Learned estimates of DFT results for real and hypothetical materials (not simulated directly)

[ML-DFT-r2SCAN] MnHf4C5 in R-3m, (10-17) surface: work function Φ = 3.87 eV
[ML-DFT-r2SCAN] Nb6C5H(100) surface in C2/m: work function Φ = 3.67 eV